Estimates for ideal, clean interfaces

Compound & Theory & Interfacial work of separation [J m-2] \\
\hline
TaRu(101) with an Al(100) overlayer & ML-r²SCAN+rVV10 & 3.5 \\
LaSe(100) with a LiPd(0001) overlayer & ML-r²SCAN+rVV10 & 2.3 \\
TmAu(110) with a Ta2N(10-10) overlayer & ML-r²SCAN+rVV10 & 3.1 \\
Fd-3m Si(110) on Pbcm TlF(100) & ML-r²SCAN+rVV10 & 0.4 \\